Estimated by a model fitted to DFT

Within surrogate r2SCAN+rVV10, rhombohedral boron subphosphide (10-11) with a hexagonal aluminum diboride (10-12) overlayer (remark: this method failed a lab check: work of separation) is found to have a work of separation of 2.72 J m⁻².